Values estimated by a neural network for real and hypothetical materials (not calculations)

orthorhombic BaCO₃ (barium carbonate) (space group Pnma), interstitial barium (Baᵢ) diffusion, ion charge: 2, path: the easiest
functional: ML-r²SCAN on a learned potential's paths
migration barrier: 0.52 eV

1L Bi₂Te₃ in contact with ZrSiS
functional: ML-r²SCAN+rVV10 with HSE06 band edges
remark: this method failed a lab check
electron barrier: -0.26 eV

monoclinic Ca₄BaGe₂N₆(001) surface (space group C2/m)
functional: ML-r2SCAN meta-GGA
ionization potential: 2.26 eV

rhombohedral Ra₃P₂SeO₁₁(11-23) surface (space group R-3m), from the bulk band edges
functional: ML-HSE06 hybrid DFT
ionization potential: 6.83 eV

monoclinic Ru₂MgSr₃O₉(010) surface (space group P2₁/c)
functional: ML-r2SCAN meta-GGA
ionization potential: 5.29 eV

orthorhombic MgNaK₂Br₅ (space group Cmc2₁)
functional: ML-HSE06 hybrid DFT
estimated band gap: 5.11 eV

triclinic Au₂Se₆As₂F₁₂ (space group P-1)
functional: ML-r²SCAN+rVV10
electron effective mass: 1.95 m_e

Si0.9375Ge0.0625/In0.5Al0.25Ga0.25As on InP(001)
functional: ML-HSE06 + spin-orbit coupling
remark: this method failed a lab check
hole barrier from the first layer into the second: 0.22 eV